Surrogate-model predictions

We ran ML-predicted r2SCAN+rVV10 on hexagonal Ta2GaC (0001) on top of tetragonal tin (100) and found that its work of separation W_sep is 3.22 J/m^2.
We ran ML-predicted r2SCAN+rVV10 on body-centered cubic molybdenum (100) on top of tetragonal titanium diantimonide (101) and found that its work of separation W_sep is 3.48 J/m^2.
When cubic gallium phosphide (110) on top of cubic indium arsenide (110) is calculated with ML-predicted r2SCAN+rVV10, the work of separation W_sep is 0.79 J/m^2.
We ran ML-predicted r2SCAN+rVV10 on P4/mbm Nb3B2(111) on Pnma BaI2(001) (remark: this method failed a lab check: work of separation) and found that its work of separation W_sep is 1.03 J/m^2.
We ran ML-predicted r2SCAN+rVV10 on cubic calcium (110) on top of orthorhombic bismuth metasilicate (110) (remark: this method failed a lab check: work of separation) and found that its work of separation W_sep is 2.74 J/m^2.
We ran ML-predicted r2SCAN+rVV10 on C2/m CuAl(001) on Pnnm OsP2(101) (remark: this method failed a lab check: work of separation) and found that its work of separation W_sep is 2.58 J/m^2.
When tetragonal magnesium fluoride (100) on top of tetragonal Ca4Sb2O (001) is calculated with ML-predicted r2SCAN+rVV10, the work of separation W_sep is 0.69 J/m^2.
We ran ML-predicted r2SCAN+rVV10 on potassium (110)/niobium monoboride (010) (remark: this method has passed no lab check, and failed one on pairs that react) and found that its work of separation W_sep is 0.74 J/m^2.
When hexagonal molybdenum mononitride (10-11) on top of orthorhombic Ag3Sn (100) is calculated with ML-predicted r2SCAN+rVV10, the work of separation W_sep is 2.07 J/m^2.
We ran ML-predicted r2SCAN+rVV10 on P63/mmc Hf2S(0001) on P-62m Pd2Ge(10-10) and found that its work of separation W_sep is 4.18 J/m^2.
We ran ML-predicted r2SCAN+rVV10 on hexagonal Sc5Ge3 (0001) on top of face-centered cubic palladium (110) and found that its work of separation W_sep is 4.96 J/m^2.
When cubic LaZn (100) on top of body-centered cubic tungsten (111) is calculated with ML-predicted r2SCAN+rVV10, the work of separation W_sep is 3.94 J/m^2.
We ran ML-predicted r2SCAN+rVV10 on face-centered cubic aluminum (111) on top of B1 lithium fluoride (100) (remark: this method failed a lab check: work of separation) and found that its work of separation W_sep is 0.25 J/m^2.
When orthorhombic palladium monosilicide (011) on top of face-centered cubic gold (111) is calculated with ML-predicted r2SCAN+rVV10, the work of separation W_sep is 2.44 J/m^2.
When hexagonal scandium diboride (11-20) on top of bct indium (101) is calculated with ML-predicted r2SCAN+rVV10, the work of separation W_sep is 2.07 J/m^2.
We ran ML-predicted r2SCAN+rVV10 on monoclinic niobium pentoxide (100) on top of hexagonal tungsten disulfide (0001) and found that its work of separation W_sep is 0.38 J/m^2.
When rhombohedral germanium telluride (11-20) on top of skutterudite iridium triarsenide (110) is calculated with ML-predicted r2SCAN+rVV10, the work of separation W_sep is 1.3 J/m^2.
When silver (001)/lanthanum phosphate (001) is calculated with ML-predicted r2SCAN+rVV10 (remark: this method failed a lab check: a work of adhesion's change between two substrates), the work of separation W_sep is 0.64 J/m^2.
We ran ML-predicted r2SCAN+rVV10 on Cmcm V2B3(010) on P42/mnm SnO2(110) (remark: this method failed a lab check: work of separation) and found that its work of separation W_sep is 3.13 J/m^2.
When R-3m PtTe(0001) on Pm-3m NbIr3(111) is calculated with ML-predicted r2SCAN+rVV10, the work of separation W_sep is 2.14 J/m^2.
We ran ML-predicted r2SCAN+rVV10 on P21/m MoTe2(001) on P4/mmm TiAl(101) and found that its work of separation W_sep is 1.13 J/m^2.
When β-Ta2N (10-10) on top of monoclinic lanthanum niobate (110) is calculated with ML-predicted r2SCAN+rVV10 (remark: this method failed a lab check: work of separation), the work of separation W_sep is 1.69 J/m^2.
We ran ML-predicted r2SCAN+rVV10 on γ-Li3PO4 (101) on top of chalcopyrite magnesium germanium arsenide (100) and found that its work of separation W_sep is 0.78 J/m^2.
When body-centered cubic molybdenum (111) on top of CdI2-type palladium ditelluride (0001) is calculated with ML-predicted r2SCAN+rVV10, the work of separation W_sep is 2.68 J/m^2.